Surrogate-model predictions

Formula & Space group & System & Theory & Remark & Energy of the 0/-1 transition above the valence band top [eV] \\
\hline
β-Ga2O3 & C2/m & Ca_Ga-N_i complex & ML-estimated HSE06 & shallow levels aren't counted & 2.87 \\